ML-r²SCAN predicts that the arsenic–niobium anti-site defect pair in Nb5As4 (Pnma) (charge: 0) has a formation energy of a close antisite pair of 4.3 eV.

ML-r²SCAN predicts that Bi and Ta on each other's sites in Bi3TaO7 (P-1) (charge: 0) has a formation energy of a close antisite pair of 1.8 eV.

ML-r²SCAN predicts that the beryllium–arsenic anti-site defect pair in BeAs (Cmcm) (charge: 0) has a formation energy of a close antisite pair of 2.6 eV.

ML-r²SCAN predicts that the silver–tellurium anti-site defect pair in AgTe2 (Pa-3) (charge: 0) has a formation energy of a close antisite pair of 1.3 eV.

ML-r²SCAN gives the aluminum–hafnium anti-site defect pair in HfAl2S4 (P63/mmc) (charge: 0) a formation energy of a close antisite pair of 2.0 eV.

ML-r2SCAN+rVV10 gives Fe and Sn on each other's sites in NaFeSnO4 (Pmc21) (charge: 0) a formation energy of a close antisite pair of 0.7 eV.

ML-r2SCAN+rVV10 gives the copper–aluminum anti-site defect pair in Al2CuAgS4 (I-42m) (charge: 0) a formation energy of a close antisite pair of 0.8 eV.

ML-r²SCAN predicts that Ge and Cu on each other's sites in La3Cu2Ge3 (Cmcm) (charge: 0) has a formation energy of a close antisite pair of 0.8 eV.

ML-r²SCAN predicts that the calcium–nickel anti-site defect pair in Ni2CaAs2 (I4/mmm) (charge: 0) has a formation energy of a close antisite pair of 3.9 eV.

ML-r²SCAN predicts that the cobalt–scandium anti-site defect pair in Co6Sc12Sb (Im-3) (charge: 0) has a formation energy of a close antisite pair of 2.8 eV.

ML-r²SCAN gives the gallium–nickel anti-site defect pair in MoNi2GaC2 (P63/mmc) (charge: 0) a formation energy of a close antisite pair of 2.1 eV.

ML-r²SCAN predicts that the carbon–sodium anti-site defect pair in LiNaCO3 (P-6) (charge: 0) has a formation energy of a close antisite pair of 4.1 eV.

ML-r²SCAN predicts that the calcium–strontium anti-site defect pair in ordered Ca0.2Sr0.8O (C2/m) (charge: 0) has a formation energy of a close antisite pair of 0.0 eV.

ML-r²SCAN predicts that the ruthenium–gallium anti-site defect pair in Ga3RuSr (I4mm) (charge: 0) has a formation energy of a close antisite pair of 1.0 eV.

ML-r²SCAN predicts that the molybdenum–zirconium anti-site defect pair in MoZrGe (I4/mmm) (charge: 0) has a formation energy of a close antisite pair of 1.3 eV.

ML-r²SCAN gives the iron–vanadium anti-site defect pair in Fe3VC (Pm-3m) (charge: 0) a formation energy of a close antisite pair of 0.8 eV.

ML-r²SCAN predicts that the rhodium–magnesium anti-site defect pair in Ag2RhMg3 (P4/mmm) (charge: 0) has a formation energy of a close antisite pair of 1.7 eV.

ML-r²SCAN gives Co and Ta on each other's sites in TaCo2Zn (Fm-3m) (charge: 0) a formation energy of a close antisite pair of 1.9 eV.

ML-r²SCAN predicts that the chromium–lanthanum anti-site defect pair in CrLaB4 (Pbam) (charge: 0) has a formation energy of a close antisite pair of 5.9 eV.

ML-r²SCAN gives the calcium–yttrium anti-site defect pair in Cu6Y2Ca4O13 (Fmmm) (charge: 0) a formation energy of a close antisite pair of 0.5 eV.

ML-r²SCAN predicts that the scandium–yttrium anti-site defect pair in Zn4Al2ScY4 (P-3) (charge: 0) has a formation energy of a close antisite pair of 0.2 eV.

ML-r²SCAN gives the yttrium–hafnium anti-site defect pair in Y3Hf5 (I4/mcm) (charge: 0) a formation energy of a close antisite pair of 0.4 eV.

ML-r²SCAN gives N and O on each other's sites in Zr2ON2 (P1) (charge: 0) a formation energy of a close antisite pair of -0.2 eV.

ML-r²SCAN gives the copper–zinc anti-site defect pair in Zn2CuCa2As3 (P63/mmc) (charge: 0) a formation energy of a close antisite pair of 0.4 eV.

ML-r²SCAN predicts that Sc and Mo on each other's sites in Sc2Mo3O12 (Pbcn) (charge: 0) has a formation energy of a close antisite pair of 5.1 eV.

ML-r²SCAN gives the platinum–ruthenium anti-site defect pair in Pt3RuO8 (Immm) (charge: 0) a formation energy of a close antisite pair of 0.0 eV.

ML-r²SCAN predicts that the germanium–gallium anti-site defect pair in Ga4GeS4 (Pa-3) (charge: 0) has a formation energy of a close antisite pair of 1.3 eV.

ML-r²SCAN gives the silicon–copper anti-site defect pair in Cu2CaSi (Pnma) (charge: 0) a formation energy of a close antisite pair of 1.1 eV.

ML-r²SCAN gives the cobalt–silicon anti-site defect pair in CoSiN2 (Pna21) (charge: 0) a formation energy of a close antisite pair of 2.9 eV.

ML-r²SCAN gives the boron–silicon anti-site defect pair in Sr3Si2B6O16 (P-1) (charge: 0) a formation energy of a close antisite pair of 0.8 eV.

ML-r²SCAN predicts that the nickel–sulfur anti-site defect pair in Ni3S2 (Cmcm) (charge: 0) has a formation energy of a close antisite pair of 3.8 eV.

ML-r²SCAN gives the magnesium–silver anti-site defect pair in Ag2Mg (Pnma) (charge: 0) a formation energy of a close antisite pair of 0.4 eV.